According to ML-r2SCAN, monoclinic MnCoPt$_{2}$ in No. 10 has an estimated E$_{g}$ of 0.0 eV.

At the ML-r2SCAN+rVV10 level, cubic RbKSe in No. 216 shows an estimated E$_{g}$ of 2.4 eV.

At the ML-r2SCAN level, orthorhombic ZrAuAl$_{2}$ in No. 63 shows an estimated E$_{g}$ of 0.0 eV.

At the ML-r2SCAN level, monoclinic Nb$_{2}$PdTe$_{4}$ in No. 12 shows an estimated E$_{g}$ of 0.0 eV.

According to ML-r2SCAN, tetragonal Sc$_{3}$Nb$_{4}$Sn in No. 123 has an estimated E$_{g}$ of 0.0 eV.

According to ML-r2SCAN, orthorhombic Ta$_{13}$Sn$_{6}$GeIr$_{2}$ in No. 65 has an estimated E$_{g}$ of 0.0 eV.

At the ML-r2SCAN level, monoclinic AgPtGa$_{4}$ in No. 13 shows an estimated E$_{g}$ of 0.0 eV.

According to ML-r2SCAN, PdPtCuAu in P4mm has an estimated E$_{g}$ of 0.0 eV.

According to ML-r2SCAN+D4, monoclinic silver tetraiodobismuthate in No. 13 has an estimated E$_{g}$ of 2.0 eV.

According to ML-r2SCAN+rVV10, monoclinic Al$_{3}$Cd$_{3}$Sb$_{6}$IrS$_{9}$ in No. 11 has an estimated E$_{g}$ of 0.6 eV.

At the ML-r2SCAN+U level, cubic Ca$_{3}$Mn$_{2}$V$_{3}$O$_{12}$ in No. 230 shows an estimated E$_{g}$ of 0.1 eV.

According to ML-r2SCAN+rVV10, Y3AlSe6 in C2/m has an estimated E$_{g}$ of 1.6 eV.